Task: estimate the ML-r2SCAN meta-GGA result for Nd2IrMo [Amm2].
Answer: modulus of elasticity 73 GPa